{"formula": "orthorhombic SmReSi", "sg": "Imma", "case": "(110) surface", "xc": "ML-r2SCAN", "work function φ [eV]": 3.29}
{"formula": "cubic Zn5Te6As9", "sg": "Pm-3m", "case": "(221) surface", "xc": "ML-r2SCAN", "work function φ [eV]": 4.80}
{"formula": "orthorhombic Li6AlCo8Si5Ni3", "sg": "Immm", "case": "(123) surface", "xc": "ML-r2SCAN", "work function φ [eV]": 3.89}
{"formula": "hexagonal CuGe", "sg": "P6_3/mmc", "case": "(10-11) surface", "xc": "ML-r2SCAN", "work function φ [eV]": 4.59}